Estimates, from a fitted model

Columns: ML-estimated Debye temperature [K]; ML-estimated thermal conductivity k [W/(cm K)]; ML-estimated ΔH_f [eV/atom]
KTl9Rh2: 120, 0.123, -0.09
Rh3Ge: 343, 0.122, -0.36
SrPtSn3: 199, 0.233, -0.66
Na0.6Ag0.4Br: 180, 0.0073, -1.3
Mn6Tl6Cd: 192, 0.077, 0.09
EuSn: 196, 0.083, -0.8
LaCu0.4Te1.4Se0.6: 221, 0.0124, -1.5
Rh3B: 369, 0.201, -0.23
Ca2Pt0.92Pd0.08Ge3: 297, 0.136, -0.68
Zn4P3: 344, 0.0345, -0.34
SrAg2SiSe4: 183, 0.00499, -0.9
Li2SiSe3: 243, 0.0229, -1.0
Nd3Pt: 155, 0.0278, -0.66
Eu(BSe2)2: 221, 0.0241, -0.8
tetragonal PrNiSi3 (I4mm): 445, 0.246, -0.68
Ho6Sb2Mo: 215, 0.0207, -0.65
Im-3 LaCo4Sb12: 306, 0.0358, -0.28
Cr0.998Al0.002O2: 733, 0.134, -2.1
Al3Ag3Ga4Te12: 192, 0.0106, -0.45
P63/mmc Sr3Ni: 152, 0.0372, -0.05
La4O11Rh3Zr: 387, 0.0170, -2.8
Ta3Ge7: 410, 0.149, -0.26
Mg5Si16Tl10: 217, 0.106, 0.10
Cu2P2Sr: 337, 0.173, -0.66